ML estimates for possibly hypothetical materials:

ML-HSE06 + SOC run on junction between Al0.0625Ga0.9375P0.625Sb0.375 and InAs0.25P0.75, pseudomorphic on Si0.75Ge0.25(001) (remark: this method failed a lab check) finished: valence band lineup (Al0.0625Ga0.9375P0.625Sb0.375 measured from InAs0.25P0.75) = 0.4 eV
ML-HSE06 + SOC run on junction between aluminum phosphide and Si0.1875Ge0.8125, pseudomorphic on In0.6875Ga0.3125P(110) (remark: this method failed a lab check) finished: valence band lineup (AlP measured from Si0.1875Ge0.8125) = -1.4 eV
ML-HSE06 + SOC run on junction between GaAs0.125P0.5625Sb0.3125 and Zn0.375Cd0.0625Mg0.5625S0.75Se0.125Te0.125, pseudomorphic on GaAs0.0625P0.9375(001) (remark: this method failed a lab check) finished: valence band lineup (GaAs0.125P0.5625Sb0.3125 measured from Zn0.375Cd0.0625Mg0.5625S0.75Se0.125Te0.125) = 1.6 eV
ML-HSE06 + SOC run on junction between Zn0.3125Cd0.6875Se and GaAs0.875Sb0.125, pseudomorphic on GaAs(001) (remark: this method failed a lab check) finished: valence band lineup (Zn0.3125Cd0.6875Se measured from GaAs0.875Sb0.125) = -0.9 eV
ML-HSE06 + SOC run on junction between In0.3125Ga0.6875As and In0.1875Al0.1875Ga0.625As, pseudomorphic on InP0.5625Sb0.4375(001) (remark: this method failed a lab check) finished: valence band lineup (In0.3125Ga0.6875As measured from In0.1875Al0.1875Ga0.625As) = 0.1 eV
ML-HSE06 + SOC run on junction between AlAs0.1875Sb0.8125 and Al0.875Ga0.125Sb, pseudomorphic on In0.375Al0.625As(001) (remark: this method failed a lab check) finished: valence band lineup (AlAs0.1875Sb0.8125 measured from Al0.875Ga0.125Sb) = -0.2 eV
ML-HSE06 + SOC run on Si/Zn0.8125Mg0.1875Se on Si0.78125Ge0.21875(001) (remark: this method failed a lab check) finished: valence band lineup (Si measured from Zn0.8125Mg0.1875Se) = 0.7 eV
ML-HSE06 + SOC run on junction between Al0.3125Ga0.6875N and In0.375Ga0.625N, pseudomorphic on AlN(0001) (remark: this method failed a lab check) finished: valence band lineup (Al0.3125Ga0.6875N measured from In0.375Ga0.625N) = -0.8 eV
ML-HSE06 + SOC run on junction between cadmium telluride and InAs0.875Sb0.125, pseudomorphic on GaSb(001) (remark: this method failed a lab check) finished: valence band lineup (CdTe measured from InAs0.875Sb0.125) = 0.0 eV
ML-HSE06 + SOC run on In0.625Ga0.375Sb/AlSb on GaSb(001) (remark: this method failed a lab check) finished: valence band lineup (In0.625Ga0.375Sb measured from AlSb) = 0.6 eV
ML-HSE06 + SOC run on junction between InAs0.4375P0.5625 and In0.8125Ga0.1875As0.625P0.375, pseudomorphic on InP(110) (remark: this method failed a lab check) finished: valence band lineup (InAs0.4375P0.5625 measured from In0.8125Ga0.1875As0.625P0.375) = 0.0 eV
ML-HSE06 + SOC run on InP/Mg0.125Zn0.875O on Cd0.1875Zn0.8125O(10−10) (remark: this method failed a lab check) finished: valence band lineup (InP measured from Mg0.125Zn0.875O) = 0.6 eV
ML-HSE06 + SOC run on junction between silicon and AlAs0.75Sb0.25, pseudomorphic on Si0.25Ge0.75(110) (remark: this method failed a lab check) finished: valence band lineup (Si measured from AlAs0.75Sb0.25) = -0.1 eV
ML-HSE06 + SOC run on junction between Al0.5Ga0.5N and Cd0.1875Zn0.8125O, pseudomorphic on ZnO(0001) (remark: this method failed a lab check) finished: valence band lineup (Al0.5Ga0.5N measured from Cd0.1875Zn0.8125O) = -0.4 eV
ML-HSE06 + SOC run on GaAs0.3125P0.6875/Hg0.125Mg0.875S on GaAs0.34P0.66(110) (remark: this method failed a lab check) finished: valence band lineup (GaAs0.3125P0.6875 measured from Hg0.125Mg0.875S) = 1.7 eV
ML-HSE06 + SOC run on Al0.6875Ga0.3125As/Al0.1875Ga0.8125As0.75P0.25 on GaAs(001) (remark: this method failed a lab check) finished: valence band lineup (Al0.6875Ga0.3125As measured from Al0.1875Ga0.8125As0.75P0.25) = -0.2 eV
ML-HSE06 + SOC run on junction between MgS0.125Se0.0625Te0.8125 and Zn0.5Cd0.3125Mg0.1875Te, pseudomorphic on GaAs(110) (remark: this method failed a lab check) finished: valence band lineup (MgS0.125Se0.0625Te0.8125 measured from Zn0.5Cd0.3125Mg0.1875Te) = -0.7 eV
ML-HSE06 + SOC run on Hg0.5625Cd0.4375Te/In0.875Al0.125Sb on CdTe(001) (remark: this method failed a lab check) finished: valence band lineup (Hg0.5625Cd0.4375Te measured from In0.875Al0.125Sb) = -0.3 eV
ML-HSE06 + SOC run on junction between AlAs0.8125Sb0.1875 and gallium arsenide, pseudomorphic on AlAs0.8125P0.1875(001) (remark: this method failed a lab check) finished: valence band lineup (AlAs0.8125Sb0.1875 measured from GaAs) = -0.2 eV
ML-HSE06 + SOC run on junction between gallium arsenide and Al0.25Ga0.75As, pseudomorphic on InP(001) (remark: this method failed a lab check) finished: valence band lineup (GaAs measured from Al0.25Ga0.75As) = 0.1 eV
ML-HSE06 + SOC run on junction between In0.4375Al0.1875Ga0.375As0.5Sb0.5 and Al0.3125Ga0.6875As0.25Sb0.75, pseudomorphic on Al0.8125Ga0.1875Sb(001) (remark: this method failed a lab check) finished: valence band lineup (In0.4375Al0.1875Ga0.375As0.5Sb0.5 measured from Al0.3125Ga0.6875As0.25Sb0.75) = -0.1 eV
ML-HSE06 + SOC run on junction between Zn0.75Mg0.25Se and ZnS0.1875Se0.8125, pseudomorphic on GaAs(001) (remark: this method failed a lab check) finished: valence band lineup (Zn0.75Mg0.25Se measured from ZnS0.1875Se0.8125) = -0.1 eV
ML-HSE06 + SOC run on junction between Hg0.3125Zn0.6875Se and Cd0.625Mg0.375S, pseudomorphic on Zn0.625Cd0.375Se(001) (remark: this method failed a lab check) finished: valence band lineup (Hg0.3125Zn0.6875Se measured from Cd0.625Mg0.375S) = 1.1 eV
ML-HSE06 + SOC run on junction between gallium antimonide and GaAs0.1875Sb0.8125, pseudomorphic on InP(001) (remark: this method failed a lab check) finished: valence band lineup (GaSb measured from GaAs0.1875Sb0.8125) = 0.2 eV
ML-HSE06 + SOC run on junction between Zn0.0625Cd0.9375Te and Hg0.375Cd0.625Se0.5625Te0.4375, pseudomorphic on CdTe(001) (remark: this method failed a lab check) finished: valence band lineup (Zn0.0625Cd0.9375Te measured from Hg0.375Cd0.625Se0.5625Te0.4375) = 0.0 eV
ML-HSE06 + SOC run on junction between GaAs0.4375Sb0.5625 and In0.375Al0.625As0.4375Sb0.5625, pseudomorphic on GaSb(001) (remark: this method failed a lab check) finished: valence band lineup (GaAs0.4375Sb0.5625 measured from In0.375Al0.625As0.4375Sb0.5625) = 0.4 eV
ML-HSE06 + SOC run on junction between cadmium selenide and Hg0.3125Mg0.6875S0.9375Te0.0625, pseudomorphic on InP(001) (remark: this method failed a lab check) finished: valence band lineup (CdSe measured from Hg0.3125Mg0.6875S0.9375Te0.0625) = 0.5 eV
ML-HSE06 + SOC run on junction between Al0.8125Ga0.1875P and In0.625Al0.375As, pseudomorphic on InP(001) (remark: this method failed a lab check) finished: valence band lineup (Al0.8125Ga0.1875P measured from In0.625Al0.375As) = -0.3 eV
ML-HSE06 + SOC run on junction between GaAs0.3125Sb0.6875 and In0.25Ga0.75As0.6875Sb0.3125, pseudomorphic on InP(001) (remark: this method failed a lab check) finished: valence band lineup (GaAs0.3125Sb0.6875 measured from In0.25Ga0.75As0.6875Sb0.3125) = 0.2 eV
ML-HSE06 + SOC run on junction between aluminum arsenide and In0.125Al0.875P0.625Sb0.375, pseudomorphic on Si0.8125Ge0.1875(001) (remark: this method failed a lab check) finished: valence band lineup (AlAs measured from In0.125Al0.875P0.625Sb0.375) = -0.6 eV
ML-HSE06 + SOC run on junction between In0.9375Al0.0625P and In0.9375Ga0.0625As, pseudomorphic on InP(001) (remark: this method failed a lab check) finished: valence band lineup (In0.9375Al0.0625P measured from In0.9375Ga0.0625As) = -0.6 eV
ML-HSE06 + SOC run on In0.5Ga0.5As0.8125P0.1875/GaAs0.1875Sb0.8125 on GaSb(001) (remark: this method failed a lab check) finished: valence band lineup (In0.5Ga0.5As0.8125P0.1875 measured from GaAs0.1875Sb0.8125) = -0.4 eV